Estimates for ideal, clean interfaces

## P-3m1 SrMg2N2(0001) on P-1 In4Sn3O12(01-1)
surrogate r2SCAN+rVV10 results
work of separation: 2.1 J/m2

## YScO3(110) on a ThO2(110) substrate
surrogate r2SCAN+rVV10 results
work of separation: 1.4 J/m2

## Nb5Se4(100) on a Pt(100) substrate
surrogate r2SCAN+rVV10 results
work of separation: 2.4 J/m2

## IrSi(101) on a Cu2HgSiSe4(010) substrate
surrogate r2SCAN+rVV10 results
remark: this method failed a lab check: work of separation
work of separation: 1.2 J/m2

## In(001) on a DyH2(110) substrate
surrogate r2SCAN+rVV10 results
work of separation: 1.3 J/m2

## C40-structured NbSi2(11−21)–Ag(111) interface
surrogate r2SCAN+rVV10 results
remark: this method has passed no lab check, and failed one on pairs that react
work of separation: 2.2 J/m2

## Hf5Al3N(10-10) on a MgGeAs2(110) substrate
surrogate r2SCAN+rVV10 results
remark: this method failed a lab check: work of separation
work of separation: 2.2 J/m2

## KTaO3(110) on a CuAlSe2(110) substrate
surrogate r2SCAN+rVV10 results
work of separation: 1.3 J/m2

## Bi2Al4O9(100) on a LaInO3(100) substrate
surrogate r2SCAN+rVV10 results
work of separation: 0.6 J/m2

## Si(110) on a Li3N(10-10) substrate
surrogate r2SCAN+rVV10 results
work of separation: 1.8 J/m2

## Pm-3m TiRe(100) on Fm-3m Pb(100)
surrogate r2SCAN+rVV10 results
work of separation: 2.7 J/m2

## PrOI(001) on a Cu2CdSnS4(001) substrate
surrogate r2SCAN+rVV10 results
work of separation: 0.3 J/m2

## K(110) on a BaF2(110) substrate
surrogate r2SCAN+rVV10 results
remark: this method failed a lab check: work of separation
work of separation: 0.3 J/m2

## body-centered cubic W(100) on a ZnSnSb2(100) substrate
surrogate r2SCAN+rVV10 results
remark: this method failed a lab check: work of separation
work of separation: 2.7 J/m2

## P-3m1 SrMg2Sb2(0001) on R-3m TlBiTe2(0001)
surrogate r2SCAN+rVV10 results
work of separation: 0.6 J/m2

## Cr2AlC(0001) on a ZnPtF6(01-12) substrate
surrogate r2SCAN+rVV10 results
remark: this method failed a lab check: work of separation
work of separation: 3.6 J/m2

## Pm-3m ScAl3(100) on P63/mmc Sr(10-10)
surrogate r2SCAN+rVV10 results
work of separation: 1.6 J/m2

## NbO(100) on a Ru4Si3(001) substrate
surrogate r2SCAN+rVV10 results
work of separation: 4 J/m2

## Cr(110) on IrO2(110) (rutile structure)
surrogate r2SCAN+rVV10 results
remark: this method has passed no lab check, and failed one on pairs that react
work of separation: 4.3 J/m2

## Co2FeAl(111) on an In(001) substrate
surrogate r2SCAN+rVV10 results
work of separation: 2.5 J/m2

## fluorite-structured SrF2(110)–Ti(0001) interface
surrogate r2SCAN+rVV10 results
remark: this method failed a lab check: a work of adhesion's change between two substrates
work of separation: 0.9 J/m2

## LuRh2(100) on a Zr(10-10) substrate
surrogate r2SCAN+rVV10 results
work of separation: 4.7 J/m2

## CuPd(110) on MgF2(100) (rutile structure)
surrogate r2SCAN+rVV10 results
remark: this method failed a lab check: a work of adhesion's change between two substrates
work of separation: 0.4 J/m2

## SrH2(100) on a SrGeO3(11-1) substrate
surrogate r2SCAN+rVV10 results
work of separation: 0.8 J/m2